README: all listed values are machine-learned estimates of what the stated method would give and should not be cited as calculations or measurements. Some random noise has been added.

Property: bulk-to-interface transfer energy (dopant energy at the best interface site minus that in the semiconductor); system: substitutional Te at the interface between TiSb (relaxed from COD 1531830) and Si(001) (remark: an idealized interface); surrogate r2SCAN value: about -2.3 eV.
What does surrogate r2SCAN give for the minimum segregation energy (interface minus semiconductor interior, at the most favourable site) of one Mo atom in an interstitial position located at the Si3Ge(001)/amorphous Ta0.8B0.2O2.3 boundary (remark: an idealized interface; a learned potential made the glass)? about 0.2 eV.
System: a substitutional Mg atom placed at the Ta2Si-on-Si(001) interface (remark: an idealized interface); functional: surrogate r2SCAN; interface segregation energy: -2.7 eV.
With surrogate r2SCAN, the dopant segregation energy for an interstitial Pt atom located at the SiGe(110)/Tm (hcp) boundary (remark: an idealized interface) is about -3.0 eV.
The segregation energy (minimum dopant energy over interface sites minus its energy within the semiconductor) that surrogate r2SCAN assigns to the Fe_i defect at the Si(001) face beneath a layer of Pd (fcc) (remark: an idealized interface) is -2.1 eV.
With the surrogate r2SCAN functional, the best-site segregation energy (interface minus semiconductor interior) for the B-on-Si substitution sitting between the ScAl3 film and the Si(110) surface (remark: an idealized interface) works out to -1.20 eV.
Using surrogate r2SCAN, we find that the segregation energy (final minus initial energy as the dopant leaves the semiconductor interior for the best interface site) for Cl at an interstitial site at the boundary between Si(001) and a film of TaGe2 (remark: an idealized interface) is -1.7 eV.
Entry for Ti at an interstitial site in the interfacial region of amorphous Sc0.9Hf0.1O1.55/Si(001) (remark: an idealized interface; a learned potential made the glass): surrogate r2SCAN bulk-to-interface segregation energy = -1.3 eV.
For an extra Zr atom between lattice sites at the interface that Ge(110) forms with Mo3Si (A15) (remark: an idealized interface), the surrogate r2SCAN bulk-to-interface segregation energy is -3.4 eV.
The segregation energy (negative when the best interface site is more stable than a site inside the semiconductor) that surrogate r2SCAN assigns to a single Cr interstitial at an interface site in the amorphous Al0.9Mg0.1O1.45/SiGe(001) stack (remark: an idealized interface; a learned potential made the glass) is 0.21 eV.
The short answer is that the surrogate r2SCAN dopant segregation energy (positive if the dopant prefers the semiconductor interior to every interface site) for Ge substituting for Si at the boundary between Si(111) and a film of Zr5Si3 (remark: an idealized interface) is -0.2 eV.
Evaluating the segregation energy (dopant energy at the best interface site minus that inside the semiconductor) for the C_Ge substitutional defect sitting between the Rh (fcc) film and the Ge(110) surface (remark: an idealized interface) with surrogate r2SCAN gives -0.79 eV.
The surrogate r2SCAN prediction for the interfacial segregation energy (energy at the preferred interface site, taking the semiconductor interior as zero) of the H_i defect placed at the NbSi2-on-Ge(110) interface (remark: an idealized interface) is about -1.82 eV.
Within surrogate r2SCAN, the bulk-to-interface transfer energy (dopant energy at the best interface site minus that in the semiconductor) for substitutional P on the Ge site at the Yb3Ge5 (AlB2 type with ordered vacancies)/Ge(111) interface (remark: an idealized interface) comes to -1.2 eV.
The surrogate r2SCAN functional places the segregation energy (dopant energy at the best interface site minus that inside the semiconductor) for substitutional Te at the interface of Si(001) with an overlayer of Hf3Si2 (remark: an idealized interface) at -1.7 eV.
